Machine-learning estimates, not calculations

crystal, method, remark, interfacial work of separation [J/m^2]
KHoS₂(101̄4)/Ba₂SnO₄(001) interface, ML-estimated r2SCAN+rVV10, -, 1.08
ZnO(101̄0)/AlSb(110) interface, ML-estimated r2SCAN+rVV10, -, 1
SrNbO₃(010)/LiF(100) interface, ML-estimated r2SCAN+rVV10, this method failed a lab check: work of separation, 1.35
TiO(201̄)/GaSb(100) interface, ML-estimated r2SCAN+rVV10, this method failed a lab check: work of separation, 1.51
NbSe₂(0001)/PrH₂(111) interface, ML-estimated r2SCAN+rVV10, -, 1.48
PdCoO₂(011̄2)/KBiS₂(101̄4) interface, ML-estimated r2SCAN+rVV10, this method failed a lab check: work of separation, 0.78
Ni₃N(101̄1)/Mg(101̄1) interface, ML-estimated r2SCAN+rVV10, -, 3.2
IrO₂(100)/Pd(111) interface, ML-estimated r2SCAN+rVV10, -, 2.28
TiAl₃(001)/LaRh₂(100) interface, ML-estimated r2SCAN+rVV10, -, 4.19
LaMg(110)/Li₂S(110) interface, ML-estimated r2SCAN+rVV10, this method failed a lab check: work of separation, 1
Ni₂In₃(011̄1)/CaS(100) interface, ML-estimated r2SCAN+rVV10, this method failed a lab check: work of separation, 0.59
scheelite-structured CaMoO₄(001)–Ag(111) interface, ML-estimated r2SCAN+rVV10, this method failed a lab check: a work of adhesion's change between two substrates, 0.5
Ta₂Se(001)/Ni₃Sn₄(201̄) interface, ML-estimated r2SCAN+rVV10, -, 0.67
NbAs(001)/Ge(111) interface, ML-estimated r2SCAN+rVV10, this method failed a lab check: work of separation, 3.2
Ba(110) on LiNbO3(11−20) (lithium niobate structure), ML-estimated r2SCAN+rVV10, this method failed a lab check: a work of adhesion's change between two substrates, 1.48
I4/mmm Gd2BiO2(001) on P-6m2 TaN(10-11), ML-estimated r2SCAN+rVV10, -, 2.99
I4/mmm ZrAl3(001) on P-6m2 NbN(10-10), ML-estimated r2SCAN+rVV10, -, 3.48
Ta₅B₆(010)/AgScO₂(011̄2) interface, ML-estimated r2SCAN+rVV10, this method failed a lab check: work of separation, 2.26
TaN(101̄0) (P6̄m2)/IrGe₄(101̄1) interface, ML-estimated r2SCAN+rVV10, -, 0.9
ThGe(100)/VIr₃(100) interface, ML-estimated r2SCAN+rVV10, -, 4.02
I4/mmm NbGa3(001) on Pnnm FeAs2(101), ML-estimated r2SCAN+rVV10, this method failed a lab check: work of separation, 2.48
Mo₅Ge₃(101)/Si₂N₂O(100) interface, ML-estimated r2SCAN+rVV10, this method failed a lab check: work of separation, 2.99
CuAl₂(110)/SrO₂(001) interface, ML-estimated r2SCAN+rVV10, this method failed a lab check: work of separation, 5.42
Ni₃Si(110)/CaI₂(0001) interface, ML-estimated r2SCAN+rVV10, this method failed a lab check: work of separation, 0.63
calcite-structured CaCO₃(101̄4)–Al(001) interface, ML-estimated r2SCAN+rVV10, this method failed a lab check: a work of adhesion's change between two substrates, 0.53
Cmcm Ca3VN3(001) on C2/m HgCdO2(11-1), ML-estimated r2SCAN+rVV10, -, 2.6
Pm-3m RuAl(100) on P42/mnm V8N(100), ML-estimated r2SCAN+rVV10, -, 7.03
Sr₃Ti₂O₇(001)/AgCuS(010) interface, ML-estimated r2SCAN+rVV10, -, 0.37
Y₂C₃(110)/CdAs₂O₆(101̄1) interface, ML-estimated r2SCAN+rVV10, this method failed a lab check: work of separation, 3.82
As(0001)/Al(110) interface, ML-estimated r2SCAN+rVV10, -, 0.75
TlInSe₂(110)/AgGaS₂(110) interface, ML-estimated r2SCAN+rVV10, -, 0.94
WP₂(111)/MgPd(111) interface, ML-estimated r2SCAN+rVV10, -, 2.53